Estimates from a network trained on simulations for materials that may not exist

Al [Fm-3m], dilute In solute by ML-r2SCAN → ΔH_sol (elemental solute reference) 0.82 eV
Ca2SbPSeO8 [I212121] by ML-r2SCAN → ε_elec from r2SCAN 3.25